Zn0.25Cd0.75Se/Zn0.75Mg0.25S0.125Te0.875 on GaSb(110) / ML-HSE06 + SOC (remark: this method failed a lab check) / electron barrier from the first layer into the second: 1.1 eV
Ca₇Co₂₄ZrTe₃₂ in Im3̄, cubic / ML-DFT-r2SCAN / bulk modulus: 52 GPa
BeW2O6 in P-31m, neutral Be vacancy, Be-rich / ML-DFT-r2SCAN / defect formation energy: 2.7 eV
1L PtS₂ on an As(011̄2) electrode / ML-r²SCAN+rVV10 / unrelaxed work of separation: 0.4 J/m²